Surrogate-model predictions

film of Ba2BiSbO6(10-14) on ScNiBi(110)
functional: estimated r2SCAN+rVV10
work of separation: 2.02 J/m^2